Estimates from a network trained on simulations (not first-principles results)

ML-r2SCAN+U shifted to the HSE06 gap gives tetragonal MnCrSnO6 (P42nm) a refractive index at 589 nm of 2.79.
ML-r2SCAN+U shifted to the HSE06 gap predicts that BaCaFeWO6 (P2) has a refractive index at 589 nm of 2.32.
ML-r2SCAN shifted to the HSE06 gap gives Sr5(BO3)3Br (C2221) a refractive index at 589 nm of 1.72.
ML-r2SCAN+rVV10 shifted to the HSE06 gap predicts that trigonal Ca5Te4S (P32) has a refractive index at 589 nm of 2.54.
ML-r2SCAN+rVV10 shifted to the HSE06 gap predicts that K2Te3RuO (Immm) has a refractive index at 589 nm of 3.20.
ML-r2SCAN shifted to the HSE06 gap predicts that trigonal NiRuF6 (P-31c) has a refractive index at 589 nm of 1.80.
ML-r2SCAN+U shifted to the HSE06 gap predicts that monoclinic Tl2CuMnO4 (P2/m) has a refractive index at 589 nm of 3.06.
ML-r2SCAN+rVV10 shifted to the HSE06 gap gives monoclinic TiV4GeO14 (P21) a refractive index at 589 nm of 2.16.
ML-r2SCAN+U shifted to the HSE06 gap gives orthorhombic CsLuFeO3 (Cmcm) a refractive index at 589 nm of 1.97.
ML-r2SCAN shifted to the HSE06 gap gives triclinic Tl5Ga5Si2Ge3O20 (P-1) a refractive index at 589 nm of 1.90.
ML-r2SCAN shifted to the HSE06 gap predicts that MgZn2H6 (P42/mnm) has a refractive index at 589 nm of 1.96.
ML-r2SCAN+rVV10 shifted to the HSE06 gap gives trigonal FrKTeBi (P-3m1) a refractive index at 589 nm of 3.04.
ML-r2SCAN+rVV10 shifted to the HSE06 gap predicts that triclinic C13H4Se2Zn5 (P-1) has a refractive index at 589 nm of 2.40.
ML-r2SCAN shifted to the HSE06 gap gives monoclinic Li3ScV2Se6 (C2/m) a refractive index at 589 nm of 2.71.
ML-r2SCAN shifted to the HSE06 gap predicts that Cs2NaAlO3 (Imm2) has a refractive index at 589 nm of 1.77.
ML-r2SCAN+rVV10 shifted to the HSE06 gap gives hexagonal CsAs4O6I (P6/mmm) a refractive index at 589 nm of 2.10.